Estimates for ideal, clean interfaces

Calculations on NiSi(001) (Pnma) grown on YZn(100) (Pm-3m) with ML-estimated r²SCAN+rVV10 yield a work of separation of 3.82 J/m².